Surrogate-model predictions for real and hypothetical materials (not simulated directly)

ML-r²SCAN+U run on triclinic Fe5 Ge4 Na5 O45 Pr10 Ti6 in P-1, triclinic (remark: 4f levels left out) finished: predicted bandgap energy = 2.4 eV
ML-r2SCAN run on monoclinic Al2 Cd1 N4 Si1 in Pc, monoclinic, one cadmium and one silicon atom with their lattice sites swapped, charge: 0 finished: formation energy of a close antisite pair = 4.5 eV
ML-r2SCAN run on SrO2 in P1 finished: average electron effective mass = 1.3 m_e
ML-r²SCAN+rVV10 with HSE06 band edges run on tetragonal Ag1 Ga5 Se8 in P-42m, tetragonal, silver-on-gallium antisite defect, in the growth that favours it most (remark: further charges may be stable) finished: formation energy (E_F = E_g/2) = 0.5 eV
ML-r2SCAN run on monoclinic barium pentatitanate (BaTi₅O₁₁) in P2₁/c, monoclinic finished: average electron effective mass = 4 m_e
ML-HSE06+SOC run on interface of AlGaAs (75% Al) with AlAs, coherently strained to (001)-oriented In₀.₃₇₅Al₀.₆₂₅As (remark: this method failed a lab check) finished: conduction-band offset (AlAs minus Al₀.₇₅Ga₀.₂₅As) = -0.1 eV
ML-r²SCAN+D4 run on cubic Mg1 Se4 Tb2 (1 0 0) in Fd-3m, cubic (remark: 4f levels left out) finished: E_vac − E_VBM = 5.8 eV
ML-r2SCAN run on tetragonal N5 Pt1 Sc2 Ti2 (1 1 2) in I4/mmm, tetragonal finished: work function = 3.9 eV
ML-r²SCAN+rVV10 with HSE06 band edges run on monolayer PdS₂/Mg(0001) (remark: this method failed a lab check) finished: barrier height Φ_Bn = 0.7 eV
ML-r²SCAN+rVV10 with HSE06 band edges run on RuSb₂(010) (Pnnm)/CuGaSe₂(110) (I-42d) interface finished: valence-band offset (RuSb₂ minus CuGaSe₂) = 0.0 eV
ML-HSE06 run on trigonal La1 O7 Sb1 Y2 in P3m1, trigonal finished: predicted bandgap energy = 4.8 eV
an ML model of a dielectric-dependent hybrid+SOC run on interface of Ba₀.₅Pb₀.₅Hf₀.₇₅Ti₀.₂₅O₃ with LaScO₃, coherently strained to (001)-oriented Ba₀.₅Sr₀.₅Zr₀.₅Ti₀.₅O₃ (remark: this method failed a lab check) finished: valence-band offset (Ba₀.₅Pb₀.₅Hf₀.₇₅Ti₀.₂₅O₃ minus LaScO₃) = 0.6 eV
ML-r²SCAN+rVV10 run on trigonal Po1 Sr3 Te2 in P3m1, trigonal, temperature: 300 finished: isotope-pure κ_ph at T = 300 K, averaged over directions (BTE, r2SCAN) = 3 W/(m·K)
ML-r²SCAN+rVV10 run on TiAl(101) on NiSi(210) (MnP structure) (remark: this method failed a lab check) finished: reversible work per unit area to separate the interface into two free surfaces = 3.3 J/m2
ML-HSE06+SOC run on GaAs0.375Sb0.625/MgS on GaAs(001) (remark: this method failed a lab check) finished: valence-band offset (GaAs₀.₃₇₅Sb₀.₆₂₅ minus MgS) = 2.5 eV
ML-r²SCAN+rVV10 run on tetragonal As2 Se1 Sr4 (3 0 1) in I-42d, tetragonal finished: E_vac − E_VBM = 3.5 eV
ML-RPBE run on orthorhombic Ge1 Hf1 Mo1 (2 1 0) in Pnma, orthorhombic finished: RPBE adsorption energy of C = 1.5 eV
ML-r2SCAN run on Na3Cd2NbO6 in Fddd, at 300 K finished: k_L (no isotope scattering) = 3 W/(m·K)
ML-r2SCAN run on triclinic silver yttrium molybdate (YAgMo₂O₈) in P-1, triclinic finished: average electron effective mass = 2.4 m_e
ML-r²SCAN+rVV10 run on tetragonal Bi1 K1 Mn1 (0 0 1) in P4/nmm, tetragonal finished: E_surf = 0.2 J/m2
ML-r²SCAN+rVV10 run on cubic As15 B1 In16 (3 1 0) in I-43m, cubic finished: E_surf = 0.8 J/m2
ML-r2SCAN run on rhombohedral Hg1 P1 Sb1 in R3m, rhombohedral finished: heat of formation = 0.1 eV/atom
an ML model of the study of adsorption in HSE06+D4 (starting from r²SCAN+rVV10's structures) run on tetragonal Au4 Pt5 (1 1 0) in I4/mmm, tetragonal finished: E_ads of CO (HSE06+D4) = -2.0 eV
ML-r2SCAN run on FeB₄ deposited on GaN(10-10) finished: areal energy density of the interface = 2.1 J/m2